Estimates for ideal, clean interfaces

surrogate r2SCAN+rVV10 run on Pt(001) deposited on HfSi2(101) (remark: this method has passed no lab check, and failed one on pairs that react) finished: reversible work per unit area to separate the interface into two free surfaces = 4.87 J/m^2